Recall: the ML-estimated lattice thermal conductivity of TiCoPb is 11 W/(m K). Recall: the ML-estimated lattice thermal conductivity of SrCu$_2$P$_2$ is 5.1 W/(m K).